Machine-learned estimates follow: all values approximate what the named method would give, and none is a calculation or measurement. Some random noise has been added.

The ML-r2SCAN number for the segregation energy (dopant energy at the best interface site minus that inside the semiconductor) of B substituting for Si sitting between the TiCr2 (relaxed from COD 1525361) film and the Si(111) surface (remark: an idealized interface) is -0.3 eV.
Question: For Zn substituting for Ge located at the Ge(001)/Er3Si5 (AlB2 type with ordered vacancies) boundary (remark: an idealized interface), what is the best-site segregation energy (interface minus semiconductor interior) in ML-r2SCAN? Answer: about -1.24 eV.
When interstitial N at the buried interface of Ru2Si-covered Ge(111) (remark: an idealized interface) is treated with ML-r2SCAN, the bulk-to-interface transfer energy (dopant energy at the best interface site minus that in the semiconductor) is -2.3 eV.
The ML-r2SCAN result for the interface segregation energy (referenced to the dopant inside the semiconductor, negative if the best interface site attracts it) of the F_i defect at the boundary between SiGe(001) and a film of HfGe (remark: an idealized interface) is -1.3 eV.
ML-r2SCAN dopant segregation energy for Se on the Si sublattice at the junction of Pt and Si(111) (remark: an idealized interface): about -1.63 eV.
What does ML-r2SCAN give for the bulk-to-interface transfer energy (dopant energy at the best interface site minus that in the semiconductor) of a substitutional As atom at the SiGe(001) face beneath a layer of Mo2C (remark: an idealized interface)? about -0.57 eV.
Applied to the Sc2Pt/Si(001) interface with Ga occupying one Si site (remark: an idealized interface), ML-r2SCAN gives the segregation energy per atom (most stable interface position minus a position inside the semiconductor) as -1.69 eV.
The ML-r2SCAN prediction for the segregation energy (minimum dopant energy over interface sites minus its energy within the semiconductor) of an extra Nb atom between lattice sites at the junction of PtSi and SiGe(110) (remark: an idealized interface) is about -1.9 eV.
